ML-r2SCAN+rVV10 with HSE06 band edges predicts that the LaScO3(100)/La(001) interface has an Ec − EF at the interface of 1.3 eV. ML-r2SCAN+rVV10 with HSE06 band edges predicts that the Zr-terminated CaZrO3(010)/Cr(110) interface has an Ec − EF at the interface of 1.6 eV. ML-r2SCAN+rVV10 with HSE06 band edges gives the BeAl2O4(100)/Ta(110) interface an Ec − EF at the interface of 4.3 eV. ML-r2SCAN+rVV10 with HSE06 band edges predicts that CuAu(101) on MgF2(110) (rutile structure) has an Ec − EF at the interface of 3.2 eV. ML-r2SCAN+rVV10 with HSE06 band edges gives the PbO(001)/Pd(001) interface an Ec − EF at the interface of 0.9 eV. ML-r2SCAN+rVV10 with HSE06 band edges predicts that the PbWO4(001)/Pt(111) interface has an Ec − EF at the interface of 2.2 eV. ML-r2SCAN+rVV10 with HSE06 band edges predicts that the ZnF2(110)/Bi(0001) interface has an Ec − EF at the interface of 0.7 eV. ML-r2SCAN+rVV10 with HSE06 band edges gives the Sr2TiO4(001)/Cu3Au(111) interface an Ec − EF at the interface of 1.0 eV. ML-r2SCAN+rVV10 with HSE06 band edges predicts that the MgGa2O4(001)/CoAl(110) interface has an Ec − EF at the interface of 1.4 eV. ML-r2SCAN+rVV10 with HSE06 band edges gives the NaCl(110)/Os(0001) interface an Ec − EF at the interface of 2.8 eV. ML-r2SCAN+rVV10 with HSE06 band edges predicts that Sn(100) on ZrO2(110) (polar orthorhombic hafnia structure) has an Ec − EF at the interface of 1.9 eV. ML-r2SCAN+rVV10 with HSE06 band edges gives the HfSiO4(101)/V(110) interface an Ec − EF at the interface of 2.6 eV. ML-r2SCAN+rVV10 with HSE06 band edges predicts that the BeAl2O4(101)/Ir(001) interface has an Ec − EF at the interface of 4.9 eV. ML-r2SCAN+rVV10 with HSE06 band edges gives the YAlO3(100)/Fe(110) interface an Ec − EF at the interface of 3.0 eV. ML-r2SCAN+rVV10 with HSE06 band edges gives Ce(111) on Ga2O3(100) (β-gallia structure) an Ec − EF at the interface of 0.0 eV. ML-r2SCAN+rVV10 with HSE06 band edges gives the SrO-terminated SrTiO3(001)/Ti(0001) interface an Ec − EF at the interface of 0.0 eV. ML-r2SCAN+rVV10 with HSE06 band edges predicts that the BeAl2O4(100)/Ir(111) interface has an Ec − EF at the interface of 5.7 eV. ML-r2SCAN+rVV10 with HSE06 band edges predicts that the LaPO4(010)/Ni(001) interface has an Ec − EF at the interface of 3.6 eV. ML-r2SCAN+rVV10 with HSE06 band edges predicts that Al(111) on In2O3(01−12) (corundum structure) has an Ec − EF at the interface of -0.6 eV. ML-r2SCAN+rVV10 with HSE06 band edges gives the SrO(001)/K(110) interface an Ec − EF at the interface of 1.5 eV. ML-r2SCAN+rVV10 with HSE06 band edges gives the LiGaO2(010)/Ba(110) interface an Ec − EF at the interface of 0.6 eV. ML-r2SCAN+rVV10 with HSE06 band edges gives Ru(0001) on ZnAl2O4(001) (spinel structure) an Ec − EF at the interface of 2.7 eV. ML-r2SCAN+rVV10 with HSE06 band edges predicts that Ir(001) on BAs(110) (zinc blende structure) has an Ec − EF at the interface of 1.6 eV. ML-r2SCAN+rVV10 with HSE06 band edges gives the BeAl2O4(100)/Ag(001) interface an Ec − EF at the interface of 5.3 eV. ML-r2SCAN+rVV10 with HSE06 band edges predicts that the BeAl2O4(100)/TiAl(101) interface has an Ec − EF at the interface of 4.4 eV. ML-r2SCAN+rVV10 with HSE06 band edges predicts that the 4H-type SiC(10−10)/Co(0001) interface has an Ec − EF at the interface of 1.6 eV. ML-r2SCAN+rVV10 with HSE06 band edges gives the BiOCl(001)/Cu3Au(111) interface an Ec − EF at the interface of 0.0 eV. ML-r2SCAN+rVV10 with HSE06 band edges gives Re(0001) on Y2O3(110) (bixbyite structure) an Ec − EF at the interface of 2.2 eV. ML-r2SCAN+rVV10 with HSE06 band edges gives Pt3Sn(111) on LiF(110) (rock salt structure) an Ec − EF at the interface of 6.3 eV. ML-r2SCAN+rVV10 with HSE06 band edges gives Cd(0001) on HfO2(110) (polar orthorhombic hafnia structure) an Ec − EF at the interface of 2.5 eV. ML-r2SCAN+rVV10 with HSE06 band edges gives the zinc blende-type SiC(110)/CuPd(110) interface an Ec − EF at the interface of 0.8 eV. ML-r2SCAN+rVV10 with HSE06 band edges predicts that RuAl(110) on Na2O(111) (antifluorite structure) has an Ec − EF at the interface of 2.5 eV.